Neural-network predictions for possibly hypothetical materials.

trigonal Gd1 In1 O6 Te1 (P$\bar{3}$1c) / ML-DFT (r2SCAN) / ε(0) 13
orthorhombic P14 Sr1 Zn1(001) surface (Pnma) / ML-RPBE / ΔE_HCOO* (RPBE) -0.7 eV